CsTlAg₂Mn₆Se₈ (No. 26) was studied in ML-HSE06 hybrid DFT, where its predicted E_g equals 2.42 eV.

Within ML-HSEsol, Ca2MgAl2 (Cmc21) is found to have a predicted E_g of 0.00 eV.

Within ML-HSE06 hybrid DFT, K₃CuSnSi₃ (No. 31) is found to have a predicted E_g of 1.46 eV.

Mg₂CrBr₆ (No. 162) was studied in ML-HSE06 hybrid DFT, where its predicted E_g equals 2.79 eV.